Ce2Au4CaSn3 [P-4m2, no. 115] by ML-r²SCAN → reflectance at 650 nm 52.5 %
Y3Cu4Zn4 [Immm, no. 71] by ML-r²SCAN → ρ × λ (best axis) 8.9 ×10⁻¹⁶ Ω m²
Fr2SnBr6 [Fm-3m, no. 225] by ML-r2SCAN+rVV10 and r2SCAN → hole Fröhlich coupling constant 5.4
Na3CrF6 [P21/c] by ML-r2SCAN+U → maximum local magnetic moment 2.42 Bohr magnetons
Cs2KI3 [Pnma, no. 62] by ML-r2SCAN+rVV10 shifted to the HSE06 gap → α_dir(589 nm) 0.0 per μm
ScPtSn3 [I41/amd, no. 141] by ML-r²SCAN → ε2 at 5 eV excluding the intraband (Drude) term 7.47
BaSc2Au2 [P21/c], neutral Au vacancy, Au-rich by ML-r2SCAN+rVV10 → ΔM_net 0.03 Bohr magnetons
Zr3Ta8C7 [C2/m, no. 12] by ML-r²SCAN → cohesive energy 7.95 eV/atom
ZrFeRu2 [P4/mmm] by ML-r²SCAN → universal anisotropic index 0.170
AlRuHfB2 [F222, no. 22] by ML-r²SCAN → ħω_p,min 3.15 eV
Ti2VN3 [C2/m, no. 12] by ML-r²SCAN → ε2 at 1.25 eV excluding the intraband (Drude) term 31.6
InSiSb [R-3m] by ML-r2SCAN+rVV10 → L* value 76.2